Estimated by a model fitted to DFT

With ML-predicted r2SCAN+rVV10, we obtain for an α-Cr2O3(0001)/ε-GaSe(0001) junction a work of separation of 0.41 J/m².

With ML-predicted r2SCAN+rVV10, we obtain for a TiO2(101) (I41/amd)/cubic ZnGa2O4(111) junction a work of separation of 1.43 J/m².